Machine-learning estimates, not calculations

tetragonal CuAu(001)/orthorhombic IrSi(011) stack by estimated r2SCAN+rVV10 => work of separation per unit area 3.32 J m-2
tetragonal Ta4N5(001)/cubic ZrC(100) stack by estimated r2SCAN+rVV10 => work of separation per unit area 2.71 J m-2
Cmcm Fe3Al2Si4(021) on Pm-3m TbMg(110) by estimated r2SCAN+rVV10 => work of separation per unit area 2.69 J m-2
tetragonal MnF2(110)/tetragonal SnO2(110) stack by estimated r2SCAN+rVV10 => work of separation per unit area 1.94 J m-2
R-3m Bi3Se4(0001) on Pnma Ni2Si(101) by estimated r2SCAN+rVV10 => work of separation per unit area 1.63 J m-2
tetragonal WB(001)/trigonal IrGe4(10-10) stack by estimated r2SCAN+rVV10 => work of separation per unit area 2.64 J m-2
α-Pt2Si(100)/orthorhombic RuGa2(111) stack by estimated r2SCAN+rVV10 (remark: this method failed a lab check: work of separation) => work of separation per unit area 2.91 J m-2
monoclinic Ba2ZnO3(001)/orthorhombic PdSe2(001) stack by estimated r2SCAN+rVV10 => work of separation per unit area 0.69 J m-2
fcc Cu(110)/cubic SrO(100) stack by estimated r2SCAN+rVV10 (remark: this method failed a lab check: work of separation) => work of separation per unit area 1.42 J m-2
cubic MgPd(100)/bcc Mo(111) stack by estimated r2SCAN+rVV10 => work of separation per unit area 3.74 J m-2
Pt(001)/ZrC(001) by estimated r2SCAN+rVV10 (remark: this method has passed no lab check, and failed one on pairs that react) => interface separation energy 3.91 J m-2
P-62m Pt2Ge(10-11) on P63/m Nb3S4(10-10) by estimated r2SCAN+rVV10 => work of separation per unit area 1.96 J m-2
bcc Li(100)/tetragonal Zr3Te(100) stack by estimated r2SCAN+rVV10 => work of separation per unit area 1.54 J m-2
tetragonal Sn(101)/fcc Co(111) stack by estimated r2SCAN+rVV10 => work of separation per unit area 2.8 J m-2
tetragonal AgGaS2(101)/trigonal Se(10-10) stack by estimated r2SCAN+rVV10 => work of separation per unit area 0.38 J m-2
hcp Er(0001)/cubic ZrN(100) stack by estimated r2SCAN+rVV10 => work of separation per unit area 2.4 J m-2